Estimates for ideal, clean interfaces

Fm-3m Pt(110) on Fm-3m ScAs(100); ML-predicted r2SCAN+rVV10; interfacial work of separation 3.2 J m⁻²
SrPd2(111)/MnPd(001) interface; ML-predicted r2SCAN+rVV10; interfacial work of separation 2.2 J m⁻²
Li(100)/MgH2(100) interface; ML-predicted r2SCAN+rVV10 (remark: this method failed a lab check: work of separation); interfacial work of separation 0.6 J m⁻²
Pd2Si(10-10)/NbTe4(110) interface; ML-predicted r2SCAN+rVV10; interfacial work of separation 1.2 J m⁻²
GeSe(100)/Nd2O3(0001) interface; ML-predicted r2SCAN+rVV10; interfacial work of separation 0.4 J m⁻²
P-62m Pd2Si(11-21) on P21/c MoO2(100); ML-predicted r2SCAN+rVV10; interfacial work of separation 1.8 J m⁻²
SrRuO3(010)/BiI3(01-12) interface; ML-predicted r2SCAN+rVV10 (remark: this method failed a lab check: work of separation); interfacial work of separation 1 J m⁻²
Zr5Te4(100)/MoSi2(110) interface; ML-predicted r2SCAN+rVV10; interfacial work of separation 1.1 J m⁻²
NiSb(10-11)/tetragonal YSi2(001) interface; ML-predicted r2SCAN+rVV10; interfacial work of separation 2.8 J m⁻²
ErMg(110)/Ta2C(0001) interface; ML-predicted r2SCAN+rVV10; interfacial work of separation 3.3 J m⁻²
Cd(0001)/FeSi-type RhSi(110) interface; ML-predicted r2SCAN+rVV10 (remark: this method has passed no lab check, and failed one on pairs that react); interfacial work of separation 1.6 J m⁻²
SrTl(100)/YSF(10-10) interface; ML-predicted r2SCAN+rVV10 (remark: this method failed a lab check: work of separation); interfacial work of separation 0.9 J m⁻²
Zr(0001) on InTaO4(010) (wolframite structure); ML-predicted r2SCAN+rVV10 (remark: this method failed a lab check: a work of adhesion's change between two substrates); interfacial work of separation 3.2 J m⁻²
CaPtO3(110)/Cu2O(110) interface; ML-predicted r2SCAN+rVV10; interfacial work of separation 1.9 J m⁻²
Fm-3m NbN(100) on P21/m ZrSe3(101); ML-predicted r2SCAN+rVV10 (remark: this method failed a lab check: work of separation); interfacial work of separation 1.2 J m⁻²
1T'-MoTe2(001)/CaZn2As2(10-11) interface; ML-predicted r2SCAN+rVV10 (remark: this method failed a lab check: work of separation); interfacial work of separation 0.4 J m⁻²
SrIn2P2(10-10)/LaCuOSe(100) interface; ML-predicted r2SCAN+rVV10; interfacial work of separation 0.6 J m⁻²
Ti3InN(100)/Ag(111) interface; ML-predicted r2SCAN+rVV10; interfacial work of separation 2.2 J m⁻²
NdGa2(0001)/AgAlTe2(101) interface; ML-predicted r2SCAN+rVV10 (remark: this method failed a lab check: work of separation); interfacial work of separation 1.7 J m⁻²
Ce(111)/niobium monoxide-type NbO(110) interface; ML-predicted r2SCAN+rVV10 (remark: this method has passed no lab check, and failed one on pairs that react); interfacial work of separation 3.1 J m⁻²
Pd2Si(10-10)/Bi2Ir2O7(111) interface; ML-predicted r2SCAN+rVV10; interfacial work of separation 2.4 J m⁻²
Bi2O2Se(112)/BaMoO4(101) interface; ML-predicted r2SCAN+rVV10; interfacial work of separation 0.6 J m⁻²
TaN(10-10) (P-6m2)/PtGe2(101) interface; ML-predicted r2SCAN+rVV10; interfacial work of separation 1.5 J m⁻²
FeNi(001)/NdGa2(0001) interface; ML-predicted r2SCAN+rVV10; interfacial work of separation 3.1 J m⁻²